Estimates from a network trained on simulations

amorphous Te-Ge-Sb (37 at.% Ge and 18 at.% Sb, balance Te) was studied in ML-r2SCAN+D3 (remark: a learned potential made the glass), where its estimated gap without tail states equals 0.94 eV.
Within ML-DFT-r2SCAN, the PtGe–H-terminated diamond(111) interface is found to have an interface energy of 0.08 J/m².
gold silver phosphide (Au3AgP8) (P21) was studied in ML-DFT-PBEsol, where its shear modulus equals 39.1 GPa.
Within ML-DFT-r2SCAN, crystalline CuZn/amorphous Al2O3 (remark: a learned potential made the glass) is found to have a unrelaxed work of separation of 0.78 J/m².
intermetallic Ca3MgNbZn5 (P-43m) was studied in ML-DFT-r2SCAN, where its resistivity at 300 K equals 39.4 μΩ cm.
intermetallic FeSn2Ga (I4/mmm) was studied in ML-DFT-r2SCAN, where its shear modulus equals 27.0 GPa.
Within ML-HSE06+SOC, the junction between MgTe0.375Se0.625 and Mg0.6875Hg0.3125Te (substrate: GaSb(110)) (remark: this method failed a lab check) is found to have a hole barrier from the first layer into the second of -0.98 eV.
Within ML-DFT-HSE06, Mg on Ga's site in GaSb (P63mc) (remark: further charges may be stable) is found to have a transition level above valence band (0/-1) of 0.02 eV.
Li2In2SiAg2Cl10 (Fm-3m) was studied in ML-r2SCAN+rVV10, where its hole mass equals 1.69 m_e.
Within ML-DFT-r2SCAN, amorphous Te-Fe-Sb (32 at.% Fe and 7 at.% Sb, balance Te) (remark: a learned potential made the glass) is found to have a static dielectric constant of 25.7.
Within ML-DFT-r2SCAN, KSiON (Pca21) is found to have a mean electron effective mass of 0.46 electron masses.
Within ML-r2SCAN+rVV10, Na7Ca6Y3Tl6Cl34 (P1) is found to have a mean electron effective mass of 3.5 electron masses.
Within ML-r2SCAN with HSE06 band edges, the CuAl–GaSb(100) interface (remark: this method failed a lab check) is found to have an electron barrier of 0.31 eV.
the tetragonal BiOI(001)/orthorhombic Ba2PdF6(100) interface was studied in ML-r2SCAN+rVV10 (remark: this method failed a lab check), where its work of separation equals 0.25 J/m².
Within ML-RPBE, the (001) surface plane of intermetallic Gd2Pt (Pnma) is found to have an adsorption energy of N2 by RPBE of -1.78 eV.
Within ML-r2SCANh, HgBeSe2 (I-42d) is found to have a static dielectric constant of 13.9.
Within ML-DFT-r2SCAN, the V2Ga5–InGaP2(110) interface is found to have an interface energy of 0.96 J/m².
Within ML-DFT-r2SCAN, LaY4Sc (C2/m) is found to have a shear modulus of 22.8 GPa.
Within ML-r2SCANh, sodium titanium nitride (NaTi2N3) (Cmcm) is found to have an electronic permittivity of 7.47.
Within ML-HSE06+SOC, In0.3125Ga0.6875As/In0.8125Al0.1875As on InP(001) (remark: this method failed a lab check) is found to have a hole barrier from the first layer into the second of 0.09 eV.
Within ML-r2SCAN with HSE06 band edges, Al on Ge's site in Ge7Si25 (P1) (remark: further charges may be stable) is found to have a transition level above valence band (0/-1) of 0.02 eV.
La5Bi2Sb2 (C2/m) was studied in ML-r2SCAN+rVV10, where its shear modulus equals 25.0 GPa.
The (110) surface of TiPd2Zn (Fm-3m) was studied in an ML model of the study of adsorption in HSE06 (starting from r2SCAN's structures), where its adsorption energy of CO by HSE06 equals -1.65 eV.
the orthorhombic Hf3AlN(010)/monoclinic Y2MoO6(100) interface was studied in ML-r2SCAN+rVV10 (remark: this method failed a lab check), where its work of separation equals 3.11 J/m².